Machine-learning estimates, not calculations

Calculations on a cubic YAg(110)/hexagonal YB₂(11-20) junction with ML-r²SCAN+rVV10 yield an ideal work of separation of 2.43 J/m2.